Rough figures, taken from calculations and perturbed at random

zinc-blende GaAs [F-43m], O atom occupying an As site paired with a Si_As substitution | approximate HSE06 (remark: the host may rearrange around O_As–Si_As(-2)) | transition level above valence band (0/-2): 1.08 eV
monoclinic HfO2, La_Hf-Cu_i pair | approximate HSE06 | ε(+1/0) above the valence band maximum: 2.74 eV